Values estimated by a neural network (not simulated directly)

When NiAgMn2O8 in Pm is calculated with ML-r²SCAN, the Pugh ratio (K/G) is 1.95. We ran ML-r²SCAN on CeCo2Ge2 in I4/mmm and found that its Pugh ratio (K/G) is 1.62. When YSc5Ti3Al15Cu6 in C2/m is calculated with ML-r²SCAN, the Pugh ratio (K/G) is 1.44. We ran ML-r²SCAN on LaNi2SnP in P4/nmm and found that its Pugh ratio (K/G) is 2.12.